Rough figures, taken from calculations and perturbed at random

diamond cubic Si (Fd-3m), vacancy of Si next to interstitial Li
functional: approximate HSE06
remark: the atom fills the vacancy
charge-conserving binding energy for v_Si(-1) + Li_i(+1) → v_Si–Li_i(0): 1.18 eV

anatase TiO2, 1NN complex of Mg substituting for Ti with the Nb-on-Ti substitution
functional: approximate HSE06
remark: the host may rearrange around Mg_Ti–Nb_Ti(+1)
transition level above valence band (+1/-1): 1.01 eV

zinc-blende AlAs, Be on Al's site next to a vacancy of As
functional: approximate HSE06
binding energy at E_F = the valence band's top: 1.51 eV

germanium, 1NN complex of N occupying one Ge site with a single Ge vacancy
functional: approximate HSE06
binding energy (positive if they attract) (N_Ge(0) + v_Ge(-2) → N_Ge–v_Ge(-2)): 1.89 eV

α-quartz SiO2, nearest-neighbour pair of interstitial H and a single Zr atom replacing Si
functional: approximate HSE06
binding energy (positive if they attract) (Zr_Si(0) + H_i(+1) → Zr_Si–H_i(+1)): 0.48 eV

Hf0.5Zr0.5O2 in hafnia's polar orthorhombic form, with Hf and Zr in alternate (001) planes, substitutional Y on the Hf site immediately neighbouring Y at a site normally held by Hf
functional: approximate HSE06
equilibrium binding energy at the conduction band's bottom: -0.13 eV

cubic Y2O3 (Ia-3), Hf on Y's site next to Hf on Y's site
functional: approximate HSE06
ε(+1/0) referenced to the valence band edge: 5.19 eV

monoclinic ZrO2, Sr on the Zr site beside Cl substituting for O
functional: approximate HSE06
ε(+4/+3) referenced to the valence band edge: -0.06 eV

zinc-blende ZnTe, N on Te's site next to P on Te's site
functional: approximate HSE06
association energy for N_Te(-1) + P_Te(-1) → N_Te–P_Te(-2): -0.04 eV

diamond, complex of substitutional aluminum on the carbon sublattice and a carbon atom at an interstitial site
functional: approximate HSE06
binding energy (positive if they attract) (between neutral defects): 2.95 eV

4H-SiC, nearest-neighbour pair of a single N atom replacing C and one Al atom in place of a host Si atom
functional: approximate HSE06
pair binding energy at total charge 0: 0.91 eV

InGaZnO4 (P2/m), V_O defect immediately neighbouring Al substituting for Ga, an ordered alloy
functional: approximate HSE06
binding energy with pair and constituents neutral: -0.58 eV

zinc-blende SiGe (F-43m), vacant Si site beside an As atom occupying a Si site, an ordered alloy
functional: approximate HSE06
remark: As_Si–v_Si(-1) can rearrange into a lower defect
binding energy of the complex formed via As_Si(+1) + v_Si(-2) → As_Si–v_Si(-1): 0.77 eV

ZnS, interstitially diffusing Zr with charge +2, zinc-blende
functional: approximate r2SCAN
rate-limiting migration barrier (in all three dimensions): 1.08 eV

sapphire (Al2O3), Ca on Al's site next to interstitial Cu
functional: approximate HSE06
fixed-charge binding energy (q = +2): 1.22 eV

monoclinic HfO2, single O vacancy immediately neighbouring Ba substituting for Hf
functional: approximate HSE06
remark: the host may rearrange around Ba_Hf–v_O(+2); a lower state of Ba_Hf–v_O(+2) may be missing
(+2/0) level measured from the valence band maximum: 0.77 eV

SnO, interstitially diffusing Pd with charge 0, tetragonal
functional: approximate r2SCAN
energy barrier for diffusion (excluding formation) (within the (0 0 1) plane): 0.74 eV

β-Si3N4, one Al atom in place of a host Si atom as a nearest neighbour of the C-on-N substitution
functional: approximate HSE06
stabilization energy of the pair in Al_Si(-1) + C_N(-1) → Al_Si–C_N(-2): -1.51 eV

quartz-type GeO2, silicon atom occupying a germanium site paired with a V_O vacancy
functional: approximate HSE06
remark: Si_Ge–v_O(+2) may not be converged
Fermi-level-dependent binding energy at the host's own trapped hole's level: -0.13 eV

wurtzite GaN (P63mc), F on N's site next to S on N's site
functional: approximate HSE06
stabilization energy of the pair in F_N(+2) + S_N(+1) → F_N–S_N(+3): -1.08 eV

wurtzite ZnO, vacancy on the O sublattice and the Si-on-Zn substitution side by side
functional: approximate HSE06
remark: Si_Zn–v_O(+4) may not be converged
binding energy evaluated at mid-gap: -1.06 eV

zinc-blende GaP, Mg_Ga-Si_Ga complex
functional: approximate HSE06
binding energy when E_F lies at the conduction band's bottom: 0.07 eV

CaF2, mobile interstitial C [-2], fluorite-type, unpaired electrons: 2
functional: approximate r2SCAN
remark: In r2SCAN a form with the displaced host atom further from the guest, or the host further rearranged, lies up to 0.3 eV below the lowest compact form
diffusion barrier (within the (1 1 1) plane): 0.7 eV

w-AlN, Sc_Al-Zr_Al pair
functional: approximate HSE06
binding energy (positive if they attract) (Sc_Al(0) + Zr_Al(-1) → Sc_Al–Zr_Al(-1)): 0.18 eV